Estimated by a model fitted to DFT

crystal & method & remark & result \\
\hline
Y2BiO2 (001) (I4/mmm) grown on TiSi2 (010) (Cmcm) & ML-predicted r2SCAN+rVV10 & - & work per unit area to separate the interface into two free surfaces 2.6 J/m² \\
HoRh (100) (Pm-3m) grown on BaAl2Te4 (100) (P4/nbm) & ML-predicted r2SCAN+rVV10 & this method failed a lab check: work of separation & work per unit area to separate the interface into two free surfaces 1.81 J/m² \\
NbSe3 (001) (P2_1/m) grown on CsPbF3 (100) (Pm-3m) & ML-predicted r2SCAN+rVV10 & this method failed a lab check: work of separation & work per unit area to separate the interface into two free surfaces 0.37 J/m² \\
Mo-terminated Mo2B (001) (CuAl2 structure)/Ni (001) interface & ML-predicted r2SCAN+rVV10 & this method has passed no lab check, and failed one on pairs that react & reversible work per unit area to separate the interface into two free surfaces 4.84 J/m² \\
Ibam SiS2(100) on I-42d CuGaS2(103) & ML-predicted r2SCAN+rVV10 & - & work per unit area to separate the interface into two free surfaces 0.31 J/m² \\
Mg (10-10) (P6_3/mmc) grown on Cu2ZnSnS4 (100) (I-4) & ML-predicted r2SCAN+rVV10 & this method failed a lab check: work of separation & work per unit area to separate the interface into two free surfaces 1.4 J/m² \\
WSi2 (110) (I4/mmm) grown on HfW2 (111) (Fd-3m) & ML-predicted r2SCAN+rVV10 & - & work per unit area to separate the interface into two free surfaces 5.22 J/m² \\
Pnma ZrPtGe(001) on R-3m RbLaS2(10-14) & ML-predicted r2SCAN+rVV10 & this method failed a lab check: work of separation & work per unit area to separate the interface into two free surfaces 0.96 J/m² \\
Pnma Cr3C2(100) on Fm-3m TbTe(100) & ML-predicted r2SCAN+rVV10 & - & work per unit area to separate the interface into two free surfaces 2.12 J/m² \\
Pnma BiF3(101) on I41/a BaMoO4(112) & ML-predicted r2SCAN+rVV10 & - & work per unit area to separate the interface into two free surfaces 0.81 J/m² \\
SrNbO3 (010) (Pnma) grown on SrHfO3 (001) (Pnma) & ML-predicted r2SCAN+rVV10 & this method failed a lab check: work of separation & work per unit area to separate the interface into two free surfaces 1.37 J/m² \\
NbN (100) (Fm-3m) grown on Ni2In3 (10-10) (P-3m1) & ML-predicted r2SCAN+rVV10 & - & work per unit area to separate the interface into two free surfaces 1.73 J/m² \\
Pmmn TaNi3(001) on R-3m PtCoO2(0001) & ML-predicted r2SCAN+rVV10 & - & work per unit area to separate the interface into two free surfaces 5.83 J/m² \\
YSb (100) (Fm-3m) grown on Cs2S (001) (Pnma) & ML-predicted r2SCAN+rVV10 & this method failed a lab check: work of separation & work per unit area to separate the interface into two free surfaces 0.5 J/m² \\
Sr4As2O (001) (I4/mmm) grown on MgO (100) (Fm-3m) & ML-predicted r2SCAN+rVV10 & - & work per unit area to separate the interface into two free surfaces 0.46 J/m² \\
InGaP2 (100) (P-4m2) [zincblende (110)] grown on AlAs (110) (F-43m) & ML-predicted r2SCAN+rVV10 & - & work per unit area to separate the interface into two free surfaces 1.95 J/m² \\
I41/amd Mo2N(101) on P21/c Co2Al9(001) & ML-predicted r2SCAN+rVV10 & - & work per unit area to separate the interface into two free surfaces 4.61 J/m² \\
NiB (010) (Cmcm) grown on Ti3Al (0001) (P6_3/mmc) & ML-predicted r2SCAN+rVV10 & - & work per unit area to separate the interface into two free surfaces 3.96 J/m² \\
Nb2GaC (10-10) (P6_3/mmc) grown on AgGaTe2 (101) (I-42d) & ML-predicted r2SCAN+rVV10 & this method failed a lab check: work of separation & work per unit area to separate the interface into two free surfaces 1.13 J/m² \\
Ni3C (01-12) (R-3c) grown on Cu2ZnGeSe4 (101) (I-42m) & ML-predicted r2SCAN+rVV10 & this method failed a lab check: work of separation & work per unit area to separate the interface into two free surfaces 2.43 J/m² \\
Pt3Ge (101) (I4/mcm) grown on Zr2InN (0001) (P6_3/mmc) & ML-predicted r2SCAN+rVV10 & - & work per unit area to separate the interface into two free surfaces 5.2 J/m² \\
Mo2C (111) (ζ-Fe2N structure)/Zr (0001) interface & ML-predicted r2SCAN+rVV10 & this method has passed no lab check, and failed one on pairs that react & reversible work per unit area to separate the interface into two free surfaces 4.33 J/m² \\
Fm-3m Ac(111) on P63/m Nb3Te4(10-10) & ML-predicted r2SCAN+rVV10 & - & work per unit area to separate the interface into two free surfaces 1.58 J/m² \\
Rh(111) on TiO2-ended BaTiO3(001) (cubic perovskite structure) & ML-predicted r2SCAN+rVV10 & this method failed a lab check: a work of adhesion's change between two substrates & reversible work per unit area to separate the interface into two free surfaces 1.78 J/m² \\